Estimated by a model fitted to DFT

zinc-blende GaAs, Li atom at an interstitial site beside substitutional Ca on the Ga sublattice / ML-predicted HSE06 / equilibrium binding energy at the conduction band's bottom 0.43 eV
MgO (space group Fm-3m), Cu on interstitial sites in charge state 0, rock-salt / ML-predicted HSE06 / long-range migration barrier 0.26 eV
crystalline InGaZnO4, with Ga and Zn ordered in rows, As_In substitution paired with W substituting for Ga / ML-estimated HSE06 / complex binding energy, As_In(+1) + W_Ga(+2) → As_In–W_Ga(+3) -0.07 eV
monoclinic HfO2, nearest-neighbour configuration of substitutional Na on the Hf site and interstitial Cu / surrogate HSE06 / binding energy evaluated at the host's own trapped hole's level -0.05 eV
zinc-blende ZnSe, N_i defect paired with substitutional C on the Se site at nearest-neighbour distance / estimated HSE06 / complex binding energy for total charge -1 1.8 eV
SrTiO3 (space group I4/mcm), Se substituting O and migrating via a O vacancy in charge state 0, tetragonal / surrogate r2SCAN / activation energy for migration 2.26 eV
alpha-Al2O3 (space group R-3c), Re_Al-W_Al pair / ML-HSE06 / binding energy of the +2 complex 0.04 eV
GaP (space group F-43m), Zr in interstitial configuration, q = +2, zinc-blende / ML-HSE06 / rate-limiting migration barrier 1.86 eV
h-BN, complex of Mg substituting for B and a Re_B substitution / estimated HSE06 / binding energy (positive if they attract) (between neutral defects) 3.12 eV
BAs (space group F-43m), vacancy-mediated Li diffusion, zinc-blende, on B's site, paired with a vacancy of B, charge +1 / ML-r2SCAN / long-range migration barrier 3.12 eV
diamond cubic Si (space group Fd-3m), Pd_Si-S_Si complex / ML-predicted HSE06 (remark: shallow levels aren't counted) / transition level above valence band (+2/+1) 0.24 eV
zinc-blende AlAs, Sn substituting for Al beside substitutional Ni on the Al sublattice / surrogate HSE06 / equilibrium binding energy at mid-gap 0.32 eV
beta-Ga2O3 (space group C2/m), extra O atom between lattice sites and S at a site normally held by O on neighbouring sites / surrogate HSE06 / binding energy (positive if they attract) (S_O(+4) + O_i(0) → S_O–O_i(+4)) 2.26 eV
wurtzite AlN, gallium on the aluminum site beside an iron atom occupying an aluminum site / ML-estimated HSE06 (remark: shallow levels aren't counted) / transition level below conduction band (0/-1) 2.21 eV
4H-SiC, Si on C's site next to interstitial Cu / surrogate HSE06 (remark: shallow levels aren't counted) / transition level above valence band (+1/0) 2.65 eV
alpha-GaN, Sc at a site normally held by Ga with an interstitial Mn atom as its nearest neighbour / ML-predicted HSE06 / pair binding energy (Sc_Ga(0) + Mn_i(0) → Sc_Ga–Mn_i(0)) 0.35 eV